A fitted model's guesses for real and hypothetical materials.

[ML-DFT-r2SCAN] Ga4Y3 in Cmcm, Ga/Y site exchange, charge: 0: energy to exchange two nearby atoms = 3.20 eV